* interface of In0.1875Ga0.8125As with In0.25Al0.75As, coherently strained to (001)-oriented AlP0.625Sb0.375: ML-HSE06 + SOC (remark: this method failed a lab check) valence band offset (In0.1875Ga0.8125As relative to In0.25Al0.75As) 0.40 eV
* interface of AlAs with Al0.375Ga0.625As, coherently strained to (001)-oriented InP: ML-HSE06 + SOC (remark: this method failed a lab check) valence band offset (AlAs relative to Al0.375Ga0.625As) -0.37 eV
* interface of Zn0.125Cd0.875S0.1875Se0.5Te0.3125 with In0.875Ga0.125As, coherently strained to (001)-oriented ZnTe: ML-HSE06 + SOC (remark: this method failed a lab check) valence band offset (Zn0.125Cd0.875S0.1875Se0.5Te0.3125 relative to In0.875Ga0.125As) -0.45 eV
* interface of AlAs with GaP, coherently strained to (001)-oriented Si0.75Ge0.25: ML-HSE06 + SOC (remark: this method failed a lab check) valence band offset (AlAs relative to GaP) -0.04 eV